At the ML-r²SCAN+rVV10 level, tetragonal Ta5Ge3(110) deposited on tetragonal SnO2(110) (remark: this method failed a lab check) shows an interface separation energy of 3.1 J/m².

According to ML-r²SCAN+rVV10, Cmcm InVO4(010) on Fm-3m Ni(111) (remark: this method failed a lab check) has an interface separation energy of 1.8 J/m².

At the ML-r²SCAN+rVV10 level, tetragonal In(110) deposited on monoclinic Ta2Se3(10-1) (remark: this method failed a lab check) shows an interface separation energy of 0.6 J/m².

According to ML-r²SCAN+rVV10, orthorhombic ScGe(001) deposited on cubic LiCl(100) (remark: this method failed a lab check) has an interface separation energy of 0.4 J/m².

At the ML-r²SCAN+rVV10 level, I4/mcm Mo5Si3(110) on R-3c AlF3(10-14) (remark: this method failed a lab check) shows an interface separation energy of 0.9 J/m².

At the ML-r²SCAN+rVV10 level, orthorhombic Ca3Ti2O7(100) deposited on tetragonal Ba2SnO4(001) (remark: this method failed a lab check) shows an interface separation energy of 1.4 J/m².

According to ML-r²SCAN+rVV10, P63/mmc Os(0001) on P42/mnm GeO2(100) (remark: this method failed a lab check) has an interface separation energy of 1.8 J/m².

At the ML-r²SCAN+rVV10 level, Im-3m V(111) on P4132 Nb3Al2C(100) (remark: this method failed a lab check) shows an interface separation energy of 5.3 J/m².

According to ML-r²SCAN+rVV10, rhombohedral CaSnF6(01-12) deposited on tetragonal CoSn2(100) (remark: this method failed a lab check) has an interface separation energy of 0.4 J/m².

At the ML-r²SCAN+rVV10 level, hexagonal Er(0001) deposited on hexagonal Pt2B(0001) (remark: this method failed a lab check) shows an interface separation energy of 4.4 J/m².

At the ML-r²SCAN+rVV10 level, Pm-3m Cu3Au(100) on P63/mmc Ru(10-10) (remark: this method failed a lab check) shows an interface separation energy of 4.2 J/m².

According to ML-r²SCAN+rVV10, cubic C(100) deposited on hexagonal BeO(10-10) (remark: this method failed a lab check) has an interface separation energy of 1.3 J/m².

At the ML-r²SCAN+rVV10 level, cubic ZnTe(110) deposited on cubic TiNiSn(110) (remark: this method failed a lab check) shows an interface separation energy of 2.1 J/m².

According to ML-r²SCAN+rVV10, I41/a SrWO4(001) on P3121 Te(10-10) (remark: this method failed a lab check) has an interface separation energy of 0.3 J/m².

According to ML-r²SCAN+rVV10, tetragonal Mn2Au(001) deposited on rhombohedral RbDyO2(0001) (remark: this method failed a lab check) has an interface separation energy of 0.3 J/m².

At the ML-r²SCAN+rVV10 level, cubic Cu(100) deposited on cubic TlCl(110), fit 3 (remark: this method failed a lab check) shows an interface separation energy of 0.8 J/m².